Neural-network predictions for real and hypothetical materials:

ML-r²SCAN run on hexagonal Ba4Sr3Sb2RhO14 in #189, temperature: 300 finished: Tr(κL)/3 of the isotopically pure material at 300 K (BTE, r2SCAN functional) = 1.9 W/(m K)
ML-r²SCAN run on trigonal Hf2Se in #162 finished: electrical resistivity at 300 K = 71 μΩ cm
ML-r2SCAN+rVV10 run on tetragonal Rb2CaCl4 in #139 finished: hole effective mass mp* = 4 m_0
ML-r2SCAN+rVV10 with HSE06 band edges run on CaCd2Sb2(0001)/Bi2Se3(0001) finished: valence-band edge of CaCd2Sb2 above that of Bi2Se3 = 1.4 eV
ML-r2SCAN with HSE06 band edges run on LiSbSe2 in Cc, Li vacancy (remark: further charges may be stable) finished: acceptor ionization energy (0/1-) = 0.1 eV
ML-r²SCAN run on S67Sb11Se16Sn6 glass (remark: a learned potential made the glass) finished: static dielectric constant = 10
ML-r²SCAN run on orthorhombic MgRu2Te5(011) surface in #58 finished: specific surface energy = 0.6 J/m2
ML-r2SCAN with HSE06 band edges run on BeLu2S4 in Fd-3m, Be on Lu's site (remark: further charges may be stable) finished: acceptor ionization energy (0/1-) = 0.4 eV
ML-HSE06 run on Fe2MoO6 in P42/mnm, (001) surface, from the bulk band edges finished: E_vac − E_VBM = 6.5 eV
ML-r2SCAN with HSE06 band edges run on orthorhombic Li2MgBr4 in #65, Br_{i} (remark: further charges may be stable) finished: acceptor ionization energy (0/1-) = 2.7 eV
ML-DD-RSH-CAM run on orthorhombic SiP in #36, La_{P} (remark: further charges may be stable) finished: (1+/0) CTL above the VBM = 0.5 eV
ML-HSE06 run on Cu2HfTe2Se in C2/m, N on Se's site (remark: further charges may be stable) finished: acceptor ionization energy (0/1-) = 0.0 eV
ML-r2SCAN+rVV10 with HSE06 band edges run on Ac2Se3 in Pnma, F on Se's site, in the growth that favours it most (remark: further charges may be stable) finished: defect formation enthalpy with the Fermi energy at midgap = -0.3 eV
ML-r2SCAN+rVV10 with HSE06 band edges run on Cmcm Pd3S(111) on Fm-3m GeTe(100) (remark: this method failed a lab check) finished: Schottky barrier height for electrons = 0.4 eV
ML-HSE06 run on monoclinic Cr2(AsO4)I in #14 finished: electronic dielectric constant = 4.3
ML-r2SCAN and r2SCAN+rVV10 run on triclinic C9H15BN8 in #2 finished: total (electronic + ionic) dielectric constant = 3.7